Ba<sub>2</sub>Li<sub>4</sub>Ni<sub>2</sub>S<sub>7</sub> (R32) by ML-r2SCAN meta-GGA -> hole effective mass m<sub>p</sub>* 3.6 m₀